triclinic MnFePO4 (space group P-1) by ML-r2SCAN+U and HSE06 -> low-frequency dielectric constant 9.9
WFeSe4 (space group Cmm2), Se on Fe's site by ML-HSE06 (remark: further charges may be stable) -> (0/-) charge transition level above the VBM 0.89 eV
amorphous Sb74Al26 oxide by an ML model of a learned potential -> mass density 4.18 g/cc
CaCrNiAs2 (space group I-4m2) by ML-r2SCAN -> electrical resistivity at 300 K 62 uOhm cm